Within ML-r2SCAN, hexagonal zirconium nickel phosphide (Zr6NiP2) in P-62m, No. 189 is found to have a shear modulus G of 75 GPa.
hexagonal magnesium boride (Mg5B2) in P-6m2, No. 187 was studied in ML-r2SCAN, where its shear modulus G equals 37 GPa.